Machine-learning estimates, not calculations

With ML-estimated r2SCAN+rVV10, we obtain for P63/mmc Ti(0001) on I4/m Ti4O5(101) an ideal work of separation (W$_{sep}$) of 4.03 J m⁻².
With ML-estimated r2SCAN+rVV10, we obtain for NbIr(110)/cubic TaN(100) an ideal work of separation (W$_{sep}$) of 3.67 J m⁻².
Calculations on Fm-3m Pt(111) on Pa-3 CuS2(100) with ML-estimated r2SCAN+rVV10 yield an ideal work of separation (W$_{sep}$) of 1.85 J m⁻².
With ML-estimated r2SCAN+rVV10, we obtain for TiSi$_2$(111) (Fddd)/BaPd(111) an ideal work of separation (W$_{sep}$) of 1.97 J m⁻².
Calculations on HoTe(100)/ZrC(100) with ML-estimated r2SCAN+rVV10 yield an ideal work of separation (W$_{sep}$) of 1.18 J m⁻².
Calculations on NbIr$_3$(110)/Ga$_2$AsP(112) [zincblende (110)] with ML-estimated r2SCAN+rVV10 (remark: this method failed a lab check: work of separation) yield an ideal work of separation (W$_{sep}$) of 3.69 J m⁻².
With ML-estimated r2SCAN+rVV10, we obtain for Cu$_3$Sn(001)/Ta(110) an ideal work of separation (W$_{sep}$) of 3.28 J m⁻².
With ML-estimated r2SCAN+rVV10, we obtain for NdScO$_3$(100)/AlAs(110) an ideal work of separation (W$_{sep}$) of 1.97 J m⁻².
With ML-estimated r2SCAN+rVV10, we obtain for P4/mmm TiAlN2(001) [rock salt (100)] on Fm-3m Yb(100) an ideal work of separation (W$_{sep}$) of 1.43 J m⁻².
With ML-estimated r2SCAN+rVV10, we obtain for WS$_2$(0001)/Si$_3$Ge(210) [diamond structure (310)] an ideal work of separation (W$_{sep}$) of 0.45 J m⁻².
With ML-estimated r2SCAN+rVV10, we obtain for IrO$_2$(100)/SrN$_2$O$_6$(110) (remark: this method failed a lab check: work of separation) an ideal work of separation (W$_{sep}$) of 1.1 J m⁻².
Calculations on LaZn(100)/BeS(110) with ML-estimated r2SCAN+rVV10 (remark: this method failed a lab check: work of separation) yield an ideal work of separation (W$_{sep}$) of 1.04 J m⁻².
With ML-estimated r2SCAN+rVV10, we obtain for LaCuO$_3$(01$\bar{1}$2)/Sb(0001) an ideal work of separation (W$_{sep}$) of 1.69 J m⁻².
Calculations on Ni$_3$Sn$_4$(20$\bar{1}$)/NaHoS$_2$(0001) with ML-estimated r2SCAN+rVV10 (remark: this method failed a lab check: work of separation) yield an ideal work of separation (W$_{sep}$) of 0.73 J m⁻².
With ML-estimated r2SCAN+rVV10, we obtain for Li$_2$PdO$_2$(011)/InGaN$_2$(010) [wurtzite (10-10)] an ideal work of separation (W$_{sep}$) of 1.06 J m⁻².
Calculations on P213 RuGe(100) on P-4m2 CdZnTe2(100) [zincblende (110)] with ML-estimated r2SCAN+rVV10 yield an ideal work of separation (W$_{sep}$) of 0.97 J m⁻².